These calculated values have been blurred a little, so none is exact.

Method: approximate DFT-HSE06; property: metastable transition level ε(+/0) measured down from the CBM; structure: a complex of a substitutional Si impurity at the Hf site and Li at an interstitial site (Si_Hf–Liᵢ) in monoclinic HfO₂; value: 1.2 eV.
The metastable transition level ε(+/0) measured down from the CBM for an oxygen divacancy (Va_O–Va_O) in rutile (TiO₂) (remark: sensitive to the host's soft mode), according to approximate DFT-HSE06, is about 0.28 eV.
The approximate DFT-HSE06 number for the metastable transition level ε(4-/5-) measured down from the CBM of Ti on Hf's site next to interstitial O in HfO2 (Pca21) is -0.09 eV.
Within approximate DFT-HSE06, the metastable transition level ε(-/2-) measured down from the CBM for a complex of a N-on-O antisite defect and a N-on-O antisite defect (N_O–N_O) in sinoite (Si₂N₂O) comes to about 3.4 eV.
The approximate DFT-HSE06 metastable transition level ε(-/2-) measured down from the CBM for a complex of a substitutional P impurity at the Si site and a vacant Zr site (P_Si–Va_Zr) in tetragonal ZrSiO₄ (I4₁/amd) (remark: P_Si–v_Zr can rearrange into a lower defect) is about 4.7 eV.
The predicted metastable transition level ε(4+/3+) measured down from the CBM for C on O's site next to Zr on Ga's site in beta-Ga2O3 (C2/m) (remark: C_O–Zr_Ga(+4) has rearranged away from the named sites; C_O–Zr_Ga(+4) may not be converged), using approximate DFT-HSE06, is about 1.79 eV.
Going by approximate DFT-HSE06, the metastable transition level ε(3+/2+) measured down from the CBM for a complex of a substitutional C impurity at the O site and a substitutional Ga impurity at the Si site (C_O–Ga_Si) in alpha-quartz SiO₂ (remark: C_O–Ga_Si(+3) can rearrange into a lower defect; C_O–Ga_Si(+3) may not be converged; C_O–Ga_Si can rearrange into a lower defect; the host may rearrange around C_O–Ga_Si(+3)) should be about 5.9 eV.
For a complex of a substitutional F impurity at the O site and a substitutional P impurity at the Si site (F_O–P_Si) in tetragonal HfSiO₄ (I4₁/amd) (remark: some electrons of F_O–P_Si(-6) may be the host's own; F_O–P_Si(-6) may not be converged; the host may rearrange around F_O–P_Si(-6)), the metastable transition level ε(5-/6-) measured down from the CBM expected from approximate DFT-HSE06 is 1.3 eV.
The value we adopt for the approximate DFT-HSE06 metastable transition level ε(2-/3-) measured down from the CBM of a complex of a substitutional C impurity at the O site and a substitutional La impurity at the Hf site (C_O–La_Hf) in monoclinic HfZrO₄ (Pc, long-range-ordered alloy) is about 1.1 eV.
In the case of a complex of a substitutional N impurity at the O site and a substitutional Y impurity at the Zr site (N_O–Y_Zr) in monoclinic ZrO₂, the metastable transition level ε(3+/2+) measured down from the CBM from approximate DFT-HSE06 is 2.84 eV.
We consider a complex of a substitutional Ba impurity at the Hf site and H at an interstitial site (Ba_Hf–Hᵢ) in monoclinic HfO₂, for which the approximate DFT-HSE06 metastable transition level ε(0/-) measured down from the CBM is about 3.83 eV.
Note on a complex of a substitutional Hf impurity at the Si site and a substitutional P impurity at the Si site (Hf_Si–P_Si) in β-Si₃N₄: metastable transition level ε(-/2-) measured down from the CBM with approximate DFT-HSE06 is 0.4 eV.
The entry for a complex of a substitutional N impurity at the O site and a substitutional Zn impurity at the Al site (N_O–Zn_Al) in α-Al₂O₃ records the approximate DFT-HSE06 metastable transition level ε(2+/+) measured down from the CBM as 6.86 eV.
Entry for a complex of a substitutional Ca impurity at the Zr site and F at an interstitial site (Ca_Zr–Fᵢ) in monoclinic ZrO₂ (remark: Ca_Zr–F_i(-1) can rearrange into a lower defect; the host may rearrange around Ca_Zr–F_i(-1); Ca_Zr–F_i can rearrange into a lower defect): approximate DFT-HSE06 metastable transition level ε(-/2-) measured down from the CBM = about 2.69 eV.
